Surrogate-model predictions for real and hypothetical materials:

With ML-HSE06 + SOC, we obtain for the In0.375Ga0.625As0.875Sb0.125–In0.75Al0.25As0.5P0.5 heterointerface, pseudomorphic on GaAs(110) (remark: this method failed a lab check) a valence band offset ΔEv (positive if lower in the second layer) of 0.51 eV.

Calculations on the In0.625Al0.25Ga0.125As–Mg0.375Cd0.625Se heterointerface, pseudomorphic on GaSb(001) with ML-HSE06 + SOC (remark: this method failed a lab check) yield a valence band offset ΔEv (positive if lower in the second layer) of 1.07 eV.

With ML-HSE06 + SOC, we obtain for the In0.1875Al0.125Ga0.6875As–Al0.75Ga0.25P0.6875Sb0.3125 heterointerface, pseudomorphic on GaAs(001) (remark: this method failed a lab check) a valence band offset ΔEv (positive if lower in the second layer) of 0.11 eV.

With ML-HSE06 + SOC, we obtain for the Ga0.75Al0.25As–AlAs heterointerface, pseudomorphic on AlAs(001) (remark: this method failed a lab check) a valence band offset ΔEv (positive if lower in the second layer) of 0.45 eV.

With ML-HSE06 + SOC, we obtain for the Sn0.03125Ge0.96875–Si0.4375Ge0.46875Sn0.09375 heterointerface, pseudomorphic on Si0.59Ge0.41(001) (remark: this method failed a lab check) a valence band offset ΔEv (positive if lower in the second layer) of 0.31 eV.

With ML-HSE06 + SOC, we obtain for In0.0625Ga0.9375As0.1875P0.8125/Al0.375Ga0.625As0.25P0.75 on GaAs(110) (remark: this method failed a lab check) a valence band offset ΔEv (positive if lower in the second layer) of 0.18 eV.

With ML-HSE06 + SOC, we obtain for the AlSb0.125As0.875–In0.5625Al0.375Ga0.0625P heterointerface, pseudomorphic on GaAs(001) (remark: this method failed a lab check) a valence band offset ΔEv (positive if lower in the second layer) of 0.42 eV.

Calculations on In0.4375Ga0.5625P/AlP on GaP(001) with ML-HSE06 + SOC (remark: this method failed a lab check) yield a valence band offset ΔEv (positive if lower in the second layer) of 0.77 eV.